Surrogate-model predictions

TmMg(100) grown on Ba3SnO(100) by ML-predicted r²SCAN+rVV10 => work of separation 1.72 J/m²
PdAs2(100) grown on RbMnF3(100) by ML-predicted r²SCAN+rVV10 (remark: this method failed a lab check: work of separation) => work of separation 0.61 J/m²
tetragonal PbTiO3(100) grown on RbHoSe2(10-14) by ML-predicted r²SCAN+rVV10 => work of separation 0.88 J/m²
Ni(100) grown on AgCu2PS4(010) by ML-predicted r²SCAN+rVV10 (remark: this method failed a lab check: work of separation) => work of separation 2.36 J/m²
Cu3Al(001) grown on Hf(10-11) by ML-predicted r²SCAN+rVV10 => work of separation 3.6 J/m²
Ru(0001) grown on ScB2(11-20) by ML-predicted r²SCAN+rVV10 => work of separation 4.6 J/m²
cubic La(110) grown on MoP(10-10) by ML-predicted r²SCAN+rVV10 => work of separation 3.25 J/m²
HoTl(110) grown on YbHg(111) by ML-predicted r²SCAN+rVV10 => work of separation 1.82 J/m²
TaAs(103) grown on Ta2C(0001) by ML-predicted r²SCAN+rVV10 => work of separation 3.83 J/m²
InPS4(100) grown on AlTaO4(001) by ML-predicted r²SCAN+rVV10 => work of separation 0.27 J/m²
Ru(0001) grown on HfW2(100) by ML-predicted r²SCAN+rVV10 => work of separation 5.37 J/m²
R-3m CaCN2(01-12) on I-42m Zr3GeO8(001) by ML-predicted r²SCAN+rVV10 => work of separation 1.08 J/m²